Al3GaN2O3 (P-1, no. 2) by ML-r2SCAN (remark: without LO-TO splitting) => top optical phonon 856 cm⁻¹
Mg in Cu at 700 K by ML-r2SCAN => free energy of segregation to grain boundaries -0.5 eV
cubic LaSe(100) on trigonal CaZn2P2(0001) by ML-r²SCAN+rVV10 with HSE06 band edges (remark: this method failed a lab check) => electron barrier 0.5 eV
BaTiSi3O9 (P-6c2, no. 188), at 300 K by ML-r2SCAN => isotopically pure lattice thermal conductivity 3.1 W/(m K)
Lu2AlIn3S9 (P1, no. 1), at 300 K by ML-r2SCAN => isotopically pure lattice thermal conductivity 1.8 W/(m K)
TiRh13 (Fm-3c, no. 226) by ML-r2SCAN => shear modulus 151 GPa
In(101) on a GeO2(0001) (quartz structure) substrate by ML-r²SCAN+rVV10 with HSE06 band edges => electron barrier 0.2 eV
In0.4375Al0.5625As0.4375P0.5625/In0.875Ga0.125As0.5P0.5 heterostructure, strained to In0.375Ga0.625As (001) by ML-HSE06 + SOC (remark: this method failed a lab check) => electron barrier from the first layer into the second -0.6 eV
Mn2NiGe (010) surface (Imm2, no. 44) by ML-r2SCAN => work function 4.4 eV
CeGa7 (Fm-3m, no. 225) by ML-r2SCAN => bulk modulus 65 GPa
non-crystalline Y–Si–Ti–O–N (20 at.% Y, 12.2 at.% Si, 7.1 at.% Ti, 44.9 at.% O and 15.8 at.% N) by ML-r2SCAN (remark: a learned potential made the glass) => predicted gap with tail states 2.6 eV
CaCu3O4 (Pm-3n, no. 223) by ML-r²SCAN+U => bulk modulus 169 GPa